Approximate values from a learned model for materials that may not exist (not first-principles results).

LiNbO3 (Pca21) by ML-r2SCAN meta-GGA (remark: without LO-TO splitting) -> maximum zone-center phonon frequency (no LO-TO splitting) 891 cm⁻¹
NaK₃TeO₅ (P6̄, No. 174) by ML-PBEsol+U (remark: without LO-TO splitting) -> maximum zone-center phonon frequency (no LO-TO splitting) 664 cm⁻¹